Formula, Space group, System, Theory, Migration energy [eV]
Ca3GaZn2, Pnma, "diffusion of interstitial calcium, path: the easiest", ML-r²SCAN on a learned potential's paths, 0.18